Machine-learning estimates, not calculations

| Formula | Method | Remark | Work of separation [J/m²] |
|---|---|---|---|
| Fm-3m LiI(100) on C2/m BiSe2(100) | surrogate r2SCAN+rVV10 | - | 0.3 |
| KErTe2(10-14) deposited on CdZnTe2(100) [zincblende (110)] | surrogate r2SCAN+rVV10 | - | 0.45 |
| C2/m In2Ge2O7(010) on Fm-3m Na2Te(111) | surrogate r2SCAN+rVV10 | - | 1.25 |
| V3B4(001) deposited on YCuO2(11-20) | surrogate r2SCAN+rVV10 | this method failed a lab check: work of separation | 2.44 |
| LaOCl(001) deposited on PbZrO3(001) | surrogate r2SCAN+rVV10 | - | 0.76 |
| Rh2P(110) deposited on TaN(10-10) [P-6m2] | surrogate r2SCAN+rVV10 | - | 2.11 |
| hexagonal La(0001) deposited on BP(110) | surrogate r2SCAN+rVV10 | this method failed a lab check: work of separation | 2.54 |
| Hf3AlN(001) deposited on NdB6(111) | surrogate r2SCAN+rVV10 | - | 2.58 |
| Dy(0001) deposited on Ni3Si(110) | surrogate r2SCAN+rVV10 | - | 4.25 |
| Pb(111) on ThO2(111) (fluorite structure) | surrogate r2SCAN+rVV10 | this method failed a lab check: a work of adhesion's change between two substrates | 0.4 |
| monoclinic MoO2(10-1) deposited on hexagonal Co(0001) | surrogate r2SCAN+rVV10 | - | 2.1 |
| YbSi2(11-20) deposited on HfH2(112) | surrogate r2SCAN+rVV10 | - | 1.81 |
| Pmn21 Te2SO7(110) on Cmc21 Mg2PN3(100) | surrogate r2SCAN+rVV10 | - | 1.18 |
| Cr3Si(100) deposited on LaPd3(110) | surrogate r2SCAN+rVV10 | - | 3.51 |
| Im-3m Na(110) on Fm-3m Pd(111) | surrogate r2SCAN+rVV10 | - | 1.99 |
| NbSe2(0001) deposited on β-W(111) | surrogate r2SCAN+rVV10 | - | 2.85 |